The numbers that follow are not calculations or measurements: all are machine-learned estimates of what the specified method would give. Some random noise has been added.

Using estimated HSE06, we find that the pair binding energy for a defect pair in germanium with a single W atom replacing Ge next to a single Pd interstitial (remark: all defects neutral) is about 1.4 eV.
The estimated HSE06 prediction for the total complex binding energy (summed formation energies of the neutral constituents minus that of the neutral cluster) of a vacancy with two As and one C on neighbouring lattice sites in silicon is 3.86 eV.
According to estimated HSE06, the defect-pair binding energy (all species neutral, positive for attraction) for Mg at a site normally held by Si adjacent to interstitial Hf in SiGe (F-43m) equals 1.8 eV.
In the case of a pair of adjacent defects in SiGe, ordered as zinc blende (the real alloy is random) comprising the Pt_Ge substitutional defect and the Mn_Si substitutional defect, the pair binding energy (neutral charge states, negative if unbound) from estimated HSE06 is 0.9 eV.
In this work, the association energy (energy released on pairing, with all species neutral) for Al occupying one Ge site and Pt on a host lattice site side by side in Ge at the estimated HSE06 level is 0.7 eV.
The binding energy (energy released when two neutral defects form a neutral pair) that estimated HSE06 assigns to a complex of one Si atom in place of a host Ge atom and one O atom in an interstitial position at nearest-neighbour separation in Ge is about 0.88 eV.
For a complex of C at an interstitial site and Mn at a site normally held by Si at nearest-neighbour separation in silicon (remark: all defects neutral), the binding energy at the estimated HSE06 level of theory is about 1.9 eV.
Based on estimated HSE06, the binding energy (neutral pair relative to its separate neutral parts, positive if bound) for SiGe containing Nb on the Ge sublattice and Nb occupying one Si site as nearest neighbours is estimated at 1.2 eV.
For an extra S atom between lattice sites added to the As2V cluster in germanium, estimated HSE06 gives the trapping energy (energy released when the neutral cluster binds one more neutral interstitial) as 2.3 eV.
Turning to the nearest-neighbour configuration of one Na atom in place of a host Ge atom and a single Zr interstitial in SiGe, the estimated HSE06 defect-pair binding energy (all species neutral, positive for attraction) amounts to 2.8 eV.
